# Estimates from a network trained on simulations for materials that may not exist (not calculations)

| formula | symmetry | method | result |
|---|---|---|---|
| triclinic Ga3S6Sc | P-1 | ML-r²SCAN | r2SCAN-calculated ε_inf 5.8 |
| KPd2Cl5 | Imma | ML-r2SCAN and HSE06 | electronic dielectric constant 3.5 |
| Y2Sn2O5S2 | I4/mmm | ML-r²SCAN | r2SCAN-calculated ε_inf 4.9 |
| monoclinic Cr2S8SnTiV2 | Cc | ML-r²SCAN | r2SCAN-calculated ε_inf 14 |
| monoclinic Mg2O8Pd3 | C2/m | ML-HSE06 | electronic dielectric constant 5.8 |
| rhombohedral As4Cu6Hg3S12 | R3 | ML-r2SCAN and r2SCAN+rVV10 | electronic dielectric constant 11 |
| trigonal BaCrO6Tc | P312 | ML-HSE06, on the structure from r2SCAN | electronic dielectric constant 5.0 |
| monoclinic F8Ni2Ru | C2/m | ML-r2SCAN and HSE06 | electronic dielectric constant 2.7 |
| triclinic C22H26F6N6O8PtS2 | P-1 | ML-r²SCAN | r2SCAN-calculated ε_inf 2.7 |
| triclinic C12H13N5O2S | P-1 | ML-r²SCAN | r2SCAN-calculated ε_inf 3.0 |
| orthorhombic Mg2S4Si | Pnma | ML-r²SCAN | r2SCAN-calculated ε_inf 4.7 |
| BaCa3Mg3Si2N7 | I41/a | ML-r2SCANh | electronic dielectric constant 5.1 |
| CrTa2O5N | Pmn21 | ML-HSE06 | electronic dielectric constant 5.7 |
| rhombohedral KO12P3Sn4 | R3c | ML-HSE06 | electronic dielectric constant 3.1 |
| orthorhombic CoLuO3 | Pnma | ML-HSE06 | electronic dielectric constant 5.7 |
| SrMgIn2O5 | Pbam | ML-HSE06, on the structure from r2SCAN | ion-clamped dielectric constant from the HSE06 hybrid functional 3.7 |